ML-r2SCAN+rVV10 gives the (1 1 1) surface plane of LaLuMg2Te5 (C2/c) a surface energy γ of 0.56 J m-2.
ML-r²SCAN predicts that a-Si0.57Mg0.23Sc0.2O1.67 (remark: a learned potential made the glass) has an estimated electronic band gap taking tail states into account of 4.33 eV.
ML-r2SCAN+rVV10 gives a-Ge0.53Se0.24Sb0.23 (remark: a learned potential made the glass) a modulus of elasticity in tension of 44.5 GPa.
ML-r²SCAN gives the (0 0 1) surface plane of UFe3Si2 (C2/m) a surface energy γ of 1.94 J m-2.
ML-HSE predicts that a N_Bi center in SrBi2O6 (P-31m) (remark: further charges may be stable) has a (-/0) level relative to the valence band maximum of 2.53 eV.
ML-r2SCAN+U and PBEsol+U gives Pr3CrO7 (P21) an electronic dielectric constant of 5.98.
an ML model of a dielectric-dependent hybrid with spin–orbit coupling predicts that the LaScO3/BaxSr1−xHfO3 (x = 0.5) heterojunction, coherently strained to (001)-oriented BaHf0.25Ti0.75O3 (remark: this method failed a lab check) has an electron barrier from the first layer into the second layer of -0.66 eV.
ML-r2SCAN+rVV10 predicts that Tl4Mo5O17 (P-1) has a bulk modulus K of 35.3 GPa.
ML-r2SCAN with HSE06 band edges predicts that a Cu_Na center in Na2TcF6 (P-3m1) (remark: further charges may be stable) has a (-/0) level relative to the valence band maximum of 4.12 eV.
ML-r²SCAN predicts that Ba4PdIn (C2/c) has a ħω_p of 1.65 eV.
ML-r2SCAN+rVV10 predicts that a neutral Ta vacancy in TiTaC2 (R-3m) (Ta-rich) has a ΔEf of 5.97 eV.
ML-r²SCAN gives the (2 0 -1) surface plane of SrBeMnN2 (C2/m) an ionization potential of 2.14 eV.
ML-r²SCAN gives Zr3Ti3Zn5Ag (R-3) a ħω_p of 1.92 eV.
ML-r2SCAN with HSE06 band edges predicts that a Ba_i center in ordered Ba1.5Ca0.5Ge (Cmc21) (remark: further charges may be stable) has a (0/+) level relative to the valence band maximum of 0.44 eV.
ML-r2SCAN+rVV10 gives Mg5Mo4Re2O24 (C2) an electron effective mass m* of 15.1 m_e.
ML-r2SCAN with hybrid band edges gives GaN with an a-La0.9Be0.1O1.24N0.14 overlayer (remark: a learned potential made the glass; this method failed a lab check) an electron injection barrier of 1.26 eV.